According to ML-r2SCAN with spin–orbit coupling, CuPSe3 in P42/mnm has a r2SCAN gap with the coupling of 0.80 eV. At the ML-r2SCAN with spin–orbit coupling level, KGeAsBr6 in P312 shows a r2SCAN gap with the coupling of 2.60 eV.